Task: estimate the ML-r²SCAN with HSE06 band edges result for Hf2Au on AlGaN2(0001) (remark: this method failed a lab check).
Answer: n-type Schottky barrier height 1.42 eV

Q: What does ML-r²SCAN with hybrid band edges give for 4H-SiC with an a-Hf0.7Ge0.3O2 overlayer (remark: a learned potential made the glass; this method failed a lab check)?
A: The conduction band offset (barrier for electrons) is 0.83 eV.

Q: What does ML-r2SCAN give for non-crystalline In0.6Zn0.18Y0.12Al0.1Ox (remark: a learned potential made the glass)?
A: The low-frequency dielectric constant is 15.4.

Q: What does ML-r2SCAN give for non-crystalline Si-Ta-O-N (cation ratio Si:Ta = 74:26, N/(N+O) = 0.33) (remark: a learned potential made the glass)?
A: The energy of formation is -2.19 eV atom⁻¹.

Task: estimate the ML-HSE06 result for monoclinic Sr8Sn2GeTe5 in Cc, #9.
Answer: estimated Eg 1.25 eV

Q: What does ML-r2SCAN give for non-crystalline La0.62Zr0.21Si0.17Ox (remark: a learned potential made the glass)?
A: The low-frequency dielectric constant is 21.7.

Q: What does ML-r²SCAN+rVV10 give for FeAs2(101)/LiF(100) (remark: this method failed a lab check)?
A: The ideal work of separation is 0.35 J/m².

Task: estimate the ML-HSE06 result for rhombohedral ordered K0.8Na0.2Cl in R-3m, #166.
Answer: estimated Eg 6.51 eV

Task: estimate the ML-r²SCAN+U result for monoclinic BiNiO4 in P2/c, #13.
Answer: me* 1.14 m0

Q: What does ML-RPBE give for the monoclinic CaCu3Ti2Ru2O12(001) surface in C2/m, #12?
A: The RPBE-calculated adsorption energy E_ads for OH is 0.34 eV.

Task: estimate the ML-r2SCAN result for Hf3Al/a-HfO2 (remark: a learned potential made the glass).
Answer: work of separation W_sep without relaxation 3.51 J/m²

Q: What does ML-r2SCAN give for monoclinic TiMnSi2 in Cm, #8?
A: The ΔHf is -0.49 eV atom⁻¹.

Task: estimate the ML-r2SCAN result for the rhombohedral U5Ta5S6O4(11-20) surface in R3m, #160.
Answer: work function Φ 3.52 eV

Task: estimate the ML model of a dielectric-dependent hybrid+SOC result for the NaSbO3–K0.5Na0.5Ta0.25Nb0.75O3 heterointerface, strained to SrHfO3 (001) (remark: this method failed a lab check).
Answer: conduction band offset Ec(K0.5Na0.5Ta0.25Nb0.75O3) − Ec(NaSbO3) 0.93 eV

Task: estimate the ML-HSE06 result for monoclinic Tb2Zn(SO4)2(OH)4 in P2_1/c, #14 (remark: 4f levels left out).
Answer: estimated Eg 7.14 eV

Task: estimate the ML-r²SCAN with HSE06 band edges result for a TiN/3C-SiC(110) stack (remark: this method failed a lab check).
Answer: n-type Schottky barrier height 0.44 eV

Q: What does an ML model of a dielectric-dependent hybrid+SOC give for the BaTiO3–Na0.5Ag0.5SbO3 heterointerface, strained to SrTiO3 (001) (remark: this method failed a lab check)?
A: The conduction band offset Ec(Na0.5Ag0.5SbO3) − Ec(BaTiO3) is -1.47 eV.

Task: estimate the ML-r2SCAN result for Ti3Fe2Au3 in P4/mmm.
Answer: ΔHf -0.29 eV atom⁻¹

Task: estimate the ML-r2SCAN result for an amorphous SiO2/HfO2 stack with an oxide layer whose cations are 75% uranium and 25% gallium (remark: a learned potential made the glass; this method failed a lab check; the HfO2 is largely crystalline).
Answer: gate threshold voltage shift -0.130 V

Q: What does ML-r²SCAN+rVV10 give for the (212) surface of Th4AuBi2As in P4/mmm?
A: The E_surf is 1.06 J/m².

Q: What does ML-r²SCAN+rVV10 give for the orthorhombic SrHg3Te4(001) surface in Amm2, #38?
A: The E_surf is 0.27 J/m².

Task: estimate the ML-r²SCAN+rVV10 with HSE06 band edges result for K vacancy in K5AuP2 in P63/mmc (in the growth that favours it most) (remark: further charges may be stable).
Answer: ΔHf (EF = E_VBM + Eg/2) 0.60 eV

Task: estimate the ML-r²SCAN+U result for monoclinic KU6PbO18 in C2/m, #12.
Answer: hole eff. mass 16.9 m0

Q: What does ML-r2SCAN give for the point defect V_Co^× in tetragonal Co8Ni3Pt5 in P4/mmm, #123 (at the Co-rich extreme)?
A: The defect formation enthalpy ΔHf is 1.35 eV.

Q: What does ML-r2SCAN give for tetragonal TcFe2Pd5 in I4/mmm, #139?
A: The plasma energy is 3.56 eV.

Task: estimate the ML-r2SCAN result for orthorhombic Sr2YO3 in Immm, #71.
Answer: estimated Eg 0.00 eV

Q: What does ML-r²SCAN+rVV10 with HSE06 band edges give for a Mg(0001)/CaMoO4(112) stack?
A: The n-type Schottky barrier height is 0.39 eV.

Q: What does ML-r²SCAN+rVV10 give for monolayer MoS2 on 1T-TaS2?
A: The ideal work of separation (unrelaxed) is 0.31 J/m².

Q: What does ML-r²SCAN+rVV10 give for the 1L MoSi2N4/AuAl2(111) interface?
A: The ideal work of separation (unrelaxed) is 0.30 J/m².

Task: estimate the ML-r²SCAN+rVV10 result for LiH(100)/TaC(100) (remark: this method failed a lab check).
Answer: ideal work of separation 1.07 J/m²

Q: What does ML-r²SCAN+rVV10 give for TaSi2(0001)/AlB2-type YSi2(11-20), fit 2 (remark: this method failed a lab check)?
A: The ideal work of separation is 2.56 J/m².

Task: estimate the ML-r2SCAN result for cubic AuNi7 in Fm-3m, #225.
Answer: shear elastic modulus 84 GPa